Task: estimate the ML-DFT (r2SCAN) result for trigonal As1 Fr1 O8 P2 [P-3, trigonal].
Answer: G-modulus 30.5 GPa

Task: estimate the ML-DFT (r2SCAN) result for the (10-2) surface of La3Hf4N3 [P21/m].
Answer: surface formation energy 1.23 J m⁻²

Q: What does ML-DFT (r2SCAN) give for the Co_Y–Y_Co double antisite in hexagonal Co1 O1 Se6 Y4 [P6<sub>3</sub>mc, hexagonal] (charge: 0)?
A: The ΔE for site exchange of a nearby atom pair is 2.00 eV.

Q: What does ML-DFT (r2SCAN) give for a dilute Mn impurity in ω-Hf?
A: The solution energy relative to the elemental solute is 0.48 eV.

Task: estimate the ML-DFT (r2SCAN) result for orthorhombic C2 Mo1 Ta1 [Pnma, orthorhombic].
Answer: Drude plasma frequency calculated with r2SCAN 3.56 eV

Task: estimate the ML-r2SCAN+rVV10 result for orthorhombic Cd5 Mg1 Ru2 [Amm2, orthorhombic].
Answer: G-modulus 36.3 GPa

Task: estimate the ML-r2SCAN+rVV10 result for Pb4SrS5 [R-3m].
Answer: ε(0) 90

Task: estimate the ML-DFT (r2SCAN) result for the (11-20) surface of trigonal In11 Ir4 Ni2 Sr2 Zn1 [P-31m, trigonal].
Answer: work function 3.98 eV

Q: What does ML-r2SCAN with HSE06 band edges give for a native germanium interstitial in tetragonal Ge1 O4 Zr1 [P-4m2, tetragonal] (optimal growth conditions for forming the defect) (remark: further charges may be stable)?
A: The ΔH<sub>f</sub> (E<sub>F</sub> = E<sub>VBM</sub> + E<sub>g</sub>/2) is 4.21 eV.

Q: What does ML-r2SCAN+rVV10 give for Sb(01-12)/single-layer ZrSe<sub>2</sub>?
A: The ideal work of separation (unrelaxed) is 0.36 J m⁻².

Q: What does ML-DFT (r2SCAN) give for monoclinic Ba1 Co4 La1 Si4 [Pm, monoclinic]?
A: The ρ(300 K) is 36.9 μΩ·cm.

Task: estimate the ML-DFT (r2SCAN) result for TiGa3 on AlGaN2(0001).
Answer: interface energy 0.75 J m⁻²

Q: What does ML-DFT (r2SCAN) give for Ra3Si4Sn2Pd9 [P213]?
A: The ρ(300 K) is 76 μΩ·cm.

Task: estimate the ML-DFT (r2SCAN) result for Zr<sub>60</sub>Zn<sub>31</sub>Co<sub>9</sub> metallic glass (remark: a learned potential made the glass).
Answer: ρ 6.97 g/cc

Task: estimate the ML-DFT (r2SCAN) result for the (11-20) surface of trigonal S9 Sr8 V2 [P312, trigonal].
Answer: surface formation energy 0.67 J m⁻²

Q: What does ML-r2SCAN+U and HSE06 give for triclinic Cr10 Mo1 O32 Si8 [P-1, triclinic]?
A: The ε(0) is 8.3.

Q: What does ML-r2SCAN+rVV10 give for bilayer NbRhTe4 (remark: this method failed a lab check)?
A: The work of separation is 0.367 J m⁻².

Q: What does ML-r2SCAN+U give for the (10-12) surface of trigonal Ba3 Cu1 Fe2 O9 [P-3m1, trigonal]?
A: The surface formation energy is 0.76 J m⁻².

Task: estimate the ML-DFT (r2SCAN) result for tetragonal Al1 Te3 [P4/mmm, tetragonal].
Answer: estimated VBM–CBM gap 0.00 eV

Task: estimate the ML-DFT (r2SCAN) result for the (001) surface of tetragonal La1 Pt1 Sr2 [P4/nmm, tetragonal].
Answer: work function 2.63 eV

Q: What does ML-DFT (r2SCAN) give for amorphous 82.8SiO<sub>2</sub>–4.8Al<sub>2</sub>O<sub>3</sub>–9.7MgO–2.7Sc<sub>2</sub>O<sub>3</sub> (mol%) (remark: a learned potential made the glass)?
A: The formation energy per atom is -2.96 eV per atom.

Task: estimate the ML-DFT (r2SCAN) result for the (100) surface of cubic Ni2 P1 V4 [Fd-3m, cubic].
Answer: surface formation energy 2.75 J m⁻²

Q: What does ML-DFT (r2SCAN) give for an In<sub>3</sub>Be gate electrode on Al<sub>2</sub>O<sub>3</sub>, with 2 interfacial O atoms per nm² (remark: a learned potential made the glass)?
A: The work of separation W<sub>sep</sub> without relaxation is 1.80 J m⁻².

Task: estimate the ML-DFT (r2SCAN) result for orthorhombic Cd2 O6 Si1 Ti1 [Fdd2, orthorhombic].
Answer: ε(0) 14.6

Q: What does ML-r2SCAN+rVV10 give for the Pt(100) (Fm-3m)/Cu<sub>2</sub>HgSiS<sub>4</sub>(010) (Pmn2<sub>1</sub>) interface (remark: this method failed a lab check)?
A: The work of separation is 1.72 J m⁻².

Q: What does ML-r2SCAN+rVV10 with HSE06 band edges give for VB<sub>2</sub>(10-11) (P6/mmm)/GeS(001) (Pnma) (remark: this method failed a lab check)?
A: The φ<sub>Bn</sub> is 0.94 eV.

Task: estimate the ML-r2SCAN+rVV10 result for a-Bi<sub>13</sub>Sn<sub>14</sub>Si<sub>13</sub>Te<sub>60</sub> (remark: a learned potential made the glass).
Answer: formation energy per atom -0.05 eV per atom

Q: What does ML-DFT (r2SCAN) give for Ni<sub>83</sub>P<sub>17</sub> metallic glass (remark: a learned potential made the glass; the modulus is about 15% above a fully relaxed glass's)?
A: The Young's modulus is 118 GPa.

Task: estimate the ML-r2SCAN+rVV10 with HSE06 band edges result for the Ag<sub>2</sub>ZnSnS<sub>4</sub>(001) (I-42m)/CaF<sub>2</sub>(111) (Fm-3m) heterojunction.
Answer: valence band lineup (Ag<sub>2</sub>ZnSnS<sub>4</sub> measured from CaF<sub>2</sub>) 4.54 eV

Q: What does ML-hybrid DFT (HSE06) give for the (001) surface of InWO4 [P21/c] (from the bulk band edges)?
A: The ionization potential is 5.32 eV.

Q: What does ML-r2SCAN+rVV10 give for La3AlSe6 [Cmc21] (remark: without LO-TO splitting)?
A: The highest-frequency Γ mode without LO–TO splitting is 359 cm-1.

Task: estimate the ML-r2SCAN+rVV10 result for the WN(0001) (P-6m2)/LiZnN(110) (F-43m) interface (remark: this method failed a lab check).
Answer: work of separation 3.77 J m⁻²